Machine-learning estimates, not calculations

rutile SnO2 in P42/mnm, complex of Nb replacing a Sn atom and a Mn_i interstitial by ML-estimated HSE06 → binding energy (attraction positive) for Nb_Sn(+1) + Mn_i(+1) → Nb_Sn–Mn_i(+2) -0.07 eV
zinc-blende CdTe, C interstitial with the Li_i defect as its nearest neighbour by surrogate HSE06 → binding energy (positive if they attract) (C_i(0) + Li_i(+1) → C_i–Li_i(+1)) 0.36 eV
α-quartz SiO2, one S atom in place of a host O atom in the first coordination shell of Cd on the Si sublattice by ML-predicted HSE06 → binding energy (Fermi level at the conduction band's bottom) 0.81 eV
beta-Ga2O3, 1NN complex of the V_Ga defect with a single Ga vacancy by ML-HSE06 → energy gain upon v_Ga(+1) + v_Ga(+1) → v_Ga–v_Ga(+2) 0.78 eV
zinc-blende SiGe in F-43m, Lu on Ge's site next to Zn on Si's site, an ordered alloy by ML-predicted HSE06 (remark: shallow levels aren't counted) → E_C − ε(0/-1) 0.85 eV
cubic BAs, P on the B site beside As in place of one B atom by surrogate HSE06 → binding energy (positive if they attract) (Fermi level at the conduction band's bottom) 0.39 eV
4H-SiC, La atom occupying a Si site paired with substitutional Sb on the Si sublattice by estimated HSE06 → pair binding energy (La_Si(0) + Sb_Si(+1) → La_Si–Sb_Si(+1)) 0.03 eV
TaN in P-6m2, Cr_N with a neighbouring V_N, WC-type by estimated r2SCAN → migration barrier 4.83 eV
α-Al2O3 in R-3c, Mn at a site normally held by Al and the Cd-on-Al substitution on neighbouring sites by estimated HSE06 → association energy for Cd_Al(-1) + Mn_Al(0) → Cd_Al–Mn_Al(-1) 0.24 eV
bixbyite Sc2O3, nearest-neighbour pair of Re substituting for Sc and the N interstitial by estimated HSE06 → binding energy (positive if they attract) (between neutral defects) 2.82 eV
monoclinic ZrO2, Y occupying one Zr site with a single In atom replacing Zr as its nearest neighbour by surrogate HSE06 → pair binding energy (In_Zr(-1) + Y_Zr(-1) → In_Zr–Y_Zr(-2)) -0.12 eV
wurtzite GaN, carbon substituting for nitrogen paired with an extra, interstitial chlorine atom by ML-HSE06 (remark: shallow levels aren't counted) → +1/0 level, VBM-referenced 0.52 eV
w-AlN, Sn_Al-Zn_Al complex by ML-predicted HSE06 → pair binding energy at total charge 0 0.59 eV
wurtzite ZnO, Te_O–V_O pair carrying total charge 0 by estimated r2SCAN → kinetic barrier to long-range diffusion 2.79 eV
LaAlO3, mobile interstitial Br [-1], rhombohedral by ML-predicted HSE06 → hopping barrier for long-range diffusion 1.23 eV
silicon, Mn interstitial beside Pd substituting for Si by ML-HSE06 → complex binding energy, Pd_Si(-1) + Mn_i(0) → Pd_Si–Mn_i(-1) 1.43 eV
β-Si3N4, Zr on the Si sublattice and S on the N sublattice side by side by ML-estimated HSE06 → binding energy associated with S_N(-1) + Zr_Si(-2) → S_N–Zr_Si(-3) 0.37 eV
bulk 2H-WSe2, Al at a site normally held by W immediately neighbouring the Ta-on-W substitution by estimated HSE06 → pair binding energy at total charge -2 -0.46 eV
monoclinic HfO2 in P21/c, Sr replacing a Hf atom beside Br at an O site by ML-HSE06 → neutral-state association energy 5.14 eV
bixbyite Y2O3, first-neighbour pair formed by the V_O defect and Sb occupying one Y site by ML-estimated HSE06 → binding energy (positive if they attract) (Sb_Y(+2) + v_O(+2) → Sb_Y–v_O(+4)) -0.95 eV
BeO, diffusing Sb interstitials [+1], wurtzite by ML-predicted r2SCAN → kinetic barrier to long-range diffusion 1.54 eV
tetragonal SrTiO3, one Br atom in place of a host O atom next to Mg on the Sr sublattice by ML-estimated HSE06 (remark: shallow levels aren't counted) → energy of the +4/+3 transition above the valence band top 0.41 eV
InGaZnO4 in P2/m, Ta_Zn-V_In complex, an ordered alloy by ML-predicted HSE06 → binding energy when E_F lies at the valence band's top 0.18 eV
TiC in Fm-3m, Zr_Ti–V_Ti pair, rock-salt by ML-predicted r2SCAN → migration enthalpy 5.18 eV
HfZrO4 in Pc, Fe at a Zr site next to Ti in place of one Hf atom, an ordered alloy by ML-predicted HSE06 → binding energy associated with Fe_Zr(-2) + Ti_Hf(0) → Fe_Zr–Ti_Hf(-2) 0.2 eV
zinc-blende InP in F-43m, interstitial Cu beside a Zn_In substitution by surrogate HSE06 → binding energy, neutral complex from neutral partners 1.86 eV
GeO2 in P3121, +1 state of interstitial Co atoms, α-quartz by estimated r2SCAN → kinetic barrier to long-range diffusion 0.3 eV
bixbyite In2O3, C on O's site next to interstitial N by ML-estimated HSE06 (remark: shallow levels aren't counted) → +3/+1 thermodynamic level (from VBM) 2.57 eV
CaF2 in Fm-3m, H_i interstitial beside silicon in place of one calcium atom by surrogate HSE06 → fixed-charge binding energy (q = +3) 0.11 eV
CuAu-I ordered InGaAs2, Nb_Ga-Sc_Ga pair, an ordered alloy by ML-predicted HSE06 → energy gain upon Nb_Ga(+2) + Sc_Ga(0) → Nb_Ga–Sc_Ga(+2) 0.04 eV